Learned estimates of DFT results for known or invented materials.

Ce4NO [R-3m] by ML-r2SCAN -> bulk over shear modulus 1.98
SiAl6Ge2 [P-62m] by ML-r2SCAN -> bulk over shear modulus 3.46
O2Cs9Cu [P4/mmm] by ML-r2SCAN -> bulk over shear modulus 2.21
ScCoCuIn [F-43m] by ML-r2SCAN -> bulk over shear modulus 1.82
SrZrRh2 [P4/mmm, #123] by ML-r2SCAN -> bulk over shear modulus 2.51
GaIr2Co9 [P-1, #2] by ML-r2SCAN -> bulk over shear modulus 2.42
Ca2VIn [P4/mmm, #123] by ML-r2SCAN -> bulk over shear modulus 1.53
Co4NiTe5 [P4/mmm, #123] by ML-r2SCAN -> bulk over shear modulus 1.47
Mg4Pt2InZn [P-6m2, #187] by ML-r2SCAN -> bulk over shear modulus 2.62
CrRb2SeS3 [P1, #1] by ML-r2SCAN -> bulk over shear modulus 2.07
Cu2InSe3 [Cc, #9] by ML-r2SCAN -> bulk over shear modulus 3.34
Ca16AgSi7O32 [Cm] by ML-r2SCAN -> bulk over shear modulus 2.12
SrVCrP4O16 [Cmcm, #63] by ML-r²SCAN+U -> bulk over shear modulus 1.53
KTa6Os3Au2 [I4/mmm] by ML-r2SCAN -> bulk over shear modulus 2.24
LaMn3B2 [P6/mmm, #191] by ML-r2SCAN -> bulk over shear modulus 1.53
Mg4CuZn2 [P4/mmm] by ML-r2SCAN -> bulk over shear modulus 2.04
Co2IrO4 [I4/mmm, #139] by ML-r2SCAN -> bulk over shear modulus 3.09
BaHfW4 [F-43m, #216] by ML-r2SCAN -> bulk over shear modulus 2.89
Cs2VCl5F [I4mm] by ML-r²SCAN+U -> bulk over shear modulus 1.98
Mg8PdS8 [Fm-3m] by ML-r2SCAN -> bulk over shear modulus 1.58
Sc3Al2Ga10Ru10 [P2/m, #10] by ML-r2SCAN -> bulk over shear modulus 2.18
CoScIn [Imma, #74] by ML-r2SCAN -> bulk over shear modulus 1.79
Pt2GeMg [P21/m, #11] by ML-r2SCAN -> bulk over shear modulus 3.12
ZnCu2Sc2Se6 [P-1, #2] by ML-r²SCAN+rVV10 -> bulk over shear modulus 2.39